Output of a DFT surrogate

Task: estimate the ML-r2SCAN result for GaTi2Zn (P4/mmm).
Answer: shear modulus of elasticity 71 GPa

Q: What does ML-r2SCAN give for Nb15In7CuRh5 (Cm)?
A: The shear modulus of elasticity is 62 GPa.

Task: estimate the ML-r2SCAN result for ordered Hf0.2Ti0.8In (P4/mmm).
Answer: shear modulus of elasticity 61 GPa

Q: What does ML-r²SCAN+rVV10 give for AgBiS2SeSn (P3m1)?
A: The shear modulus of elasticity is 17.1 GPa.

Task: estimate the ML-r2SCAN result for BiCr2CsO8 (P-3).
Answer: shear modulus of elasticity 11.1 GPa

Q: What does ML-r2SCAN give for AlOs2Ta (P4/mmm)?
A: The shear modulus of elasticity is 153 GPa.

Task: estimate the ML-r2SCAN result for Ge3O12Sr4Ti (R-3).
Answer: shear modulus of elasticity 81 GPa

Task: estimate the ML-r²SCAN+U result for HoCrO4 (holmium chromate(V)) (I4_122).
Answer: shear modulus of elasticity 53 GPa